Machine-learning estimates, not calculations

compound	functional	remark	result
I-42m Cu2ZnSiTe4(110) on I-42d CuGaTe2(110)	estimated r2SCAN+rVV10	-	ideal work of separation (W_sep) 0.66 J/m2
CuZn(110) coating on baddeleyite-structured HfO2(001)	estimated r2SCAN+rVV10	this method failed a lab check: a work of adhesion's change between two substrates	separation work 0.93 J/m2
Pna21 BiInO3(100) on P21/c As2S3(010)	estimated r2SCAN+rVV10	-	ideal work of separation (W_sep) 0.59 J/m2
hexagonal RhTe(10-11)/orthorhombic IrGe(001) interface	estimated r2SCAN+rVV10	-	ideal work of separation (W_sep) 2.34 J/m2
cubic LiTl(100)/tetragonal Zr9S2(001) interface	estimated r2SCAN+rVV10	-	ideal work of separation (W_sep) 2.42 J/m2
TiAl(101) on Pd2Si(11−21) (Fe2P structure)	estimated r2SCAN+rVV10	this method has passed no lab check, and failed one on pairs that react	separation work 3.47 J/m2
P63/mmc Zr(0001) on R-3 CaPtF6(01-12)	estimated r2SCAN+rVV10	this method failed a lab check: work of separation	ideal work of separation (W_sep) 7.21 J/m2
hexagonal Pt2Si3(10-10)/cubic SrTl(100) interface	estimated r2SCAN+rVV10	-	ideal work of separation (W_sep) 2.14 J/m2
Ru(0001) coating on β-gallia-structured Ga2O3(010)	estimated r2SCAN+rVV10	this method failed a lab check: a work of adhesion's change between two substrates	separation work 2.34 J/m2
TiAl(101) coating on YSi(010)	estimated r2SCAN+rVV10	this method has passed no lab check, and failed one on pairs that react	separation work 2.04 J/m2
orthorhombic ZrSi2(001)/tetragonal TiAl(110) interface	estimated r2SCAN+rVV10	-	ideal work of separation (W_sep) 2.79 J/m2
tetragonal V3S(110)/cubic Mg2Si(111) interface	estimated r2SCAN+rVV10	this method failed a lab check: work of separation	ideal work of separation (W_sep) 1.49 J/m2
tetragonal CuGaS2(101)/rhombohedral BaSiF6(11-20) interface	estimated r2SCAN+rVV10	-	ideal work of separation (W_sep) 0.25 J/m2
Tl(0001) coating on Mo2B(101)	estimated r2SCAN+rVV10	this method has passed no lab check, and failed one on pairs that react	separation work 1.99 J/m2
rhombohedral PdCoO2(01-15)/orthorhombic Cr3C(001) interface	estimated r2SCAN+rVV10	-	ideal work of separation (W_sep) 4.54 J/m2
cubic TiNiSn(110)/orthorhombic Sc2Te3(001) interface	estimated r2SCAN+rVV10	-	ideal work of separation (W_sep) 2 J/m2